Surrogate-model predictions

With ML-predicted r2SCAN+rVV10, we obtain for a LaMg (100)/Ti6Ge5 (010) stack a work of separation of 2.41 J/m².
Calculations on Ti(0001) on Al2O3(100) (β-gallia structure) with ML-predicted r2SCAN+rVV10 (remark: this method failed a lab check: a work of adhesion's change between two substrates) yield a work of separation of 1.28 J/m².